{"formula": "Fm-3m Pt(110) on top of P3_121 BiPO4(10-10)", "xc": "ML-r2SCAN+rVV10", "remark": "this method failed a lab check", "work of separation (WoS) [J/m2]": 0.86}
{"formula": "La3InO6", "sg": "No. 1", "xc": "ML-r2SCAN", "hole eff. mass [mₑ]": 5.2}
{"formula": "Au(111)/B2O3(01−11) (trigonal boria structure)", "xc": "ML-r2SCAN+rVV10 with HSE06 band edges", "barrier height ΦBn [eV]": 3.85}
{"formula": "Bi2Te3 monolayer contacted by RuAl(110)", "xc": "ML-r2SCAN+rVV10 with HSE06 band edges", "remark": "this method failed a lab check", "barrier height ΦBn [eV]": -0.53}
{"formula": "Al3Lu on amorphous HfO2", "xc": "ML-r2SCAN", "remark": "a learned potential made the glass; this method failed a lab check", "effective work function of the metal on the dielectric [eV]": 3.45}
{"formula": "ludwigite-type Cu2GaO2(BO3)", "case": "(011) facet", "xc": "ML-r2SCAN", "VBM depth below vacuum [eV]": 5.81}
{"formula": "CsAg2PS4", "sg": "I222", "xc": "ML-r2SCAN+rVV10", "estimated band gap [eV]": 1.67}
{"formula": "P-3m1 CaCd2As2(10-11)/R-3m RbLaS2(0001) stack", "xc": "ML-r2SCAN+rVV10 with HSE06 band edges", "VBO (CaCd2As2 − RbLaS2) [eV]": 0.65}